{"formula": "Ga3CuNi4(102) surface", "sg": "P4/mmm", "xc": "ML-r2SCAN", "workfunction [eV]": 4.75}
{"formula": "Sc2ZrZn3", "sg": "P4/mmm", "case": "(111) surface", "xc": "ML-r2SCAN", "workfunction [eV]": 3.65}
{"formula": "Ti3Ga2GeIr6Rh3", "sg": "Cm", "case": "(111) surface", "xc": "ML-r2SCAN+rVV10", "workfunction [eV]": 4.53}
{"formula": "Ga3Hf8Y(111) surface", "sg": "P4/mmm", "xc": "ML-r2SCAN", "workfunction [eV]": 3.73}
{"formula": "TiTa2Sm3N6(100) surface", "sg": "C2/m", "xc": "ML-r2SCAN", "workfunction [eV]": 2.24}
{"formula": "GaLa4KTe4(001) surface", "sg": "P2/m", "xc": "ML-r2SCAN+rVV10", "workfunction [eV]": 1.37}
{"formula": "MnCrVC(10-1) surface", "sg": "Pm", "xc": "ML-PBEsol", "workfunction [eV]": 4.32}
{"formula": "MgRhBa(010) surface", "sg": "Pnma", "xc": "ML-r2SCAN", "workfunction [eV]": 2.61}
{"formula": "CuPt4Y(110) surface", "sg": "F-43m", "xc": "ML-r2SCAN", "workfunction [eV]": 4.46}
{"formula": "tantalum diarsenide(103) surface", "sg": "Immm", "xc": "ML-r2SCAN", "workfunction [eV]": 4.98}
{"formula": "CaScZrPt2", "sg": "I-4m2", "case": "(100) surface", "xc": "ML-r2SCAN", "workfunction [eV]": 3.31}
{"formula": "MgIn2", "sg": "P4/nmm", "case": "(111) surface", "xc": "ML-r2SCAN", "workfunction [eV]": 3.86}